Ca2PdVO6 in Fm-3m | ML-DFT-r2SCAN | ⟨ε2^inter⟩ (800–2500 nm): 4.7
tetragonal Ga2SSe2 in I4_1md, tetragonal | ML-r2SCAN+rVV10 | ΔHf (incl. SOC): -0.70 eV per atom
rhombohedral Gd2Al10ZnCu8Si2 in R-3m, rhombohedral | ML-DFT-r2SCAN | lowest plasmon energy: 15.6 eV
monoclinic Na4SnH2F11 in P2_1/c, monoclinic | ML-r2SCAN+U | phonon free energy at 298 K: 32 meV per atom
orthorhombic SrCoF4 in Cmc2_1, orthorhombic | ML-DFT-r2SCAN | maximum local magnetic moment: 2.52 Bohr magnetons
rhombohedral Y3HfNi8 in R3m, rhombohedral | ML-DFT-r2SCAN | width of the energy range where the principal components of Re ε differ in sign: 0.000 eV
monoclinic La6H6AgAsO3S in P2_1/c, monoclinic | ML-r2SCAN+rVV10 shifted to the HSE06 gap | direct absorption coefficient at 589 nm: 2.7 per μm
monoclinic Sn5Se5S in C2/m, monoclinic | ML-r2SCAN+rVV10 | C13: 33 GPa